Within ML-r2SCAN+rVV10, Pm-3m Pd3Sn(100) on F-43m HfPdSn(100) (remark: this method failed a lab check) is found to have a work of separation of 3.48 J/m².
Ir and Pd on each other's sites in PdIr3 [Pm-3m] (charge: 0) was studied in ML-r²SCAN, where its energy to exchange two nearby atoms equals -0.01 eV.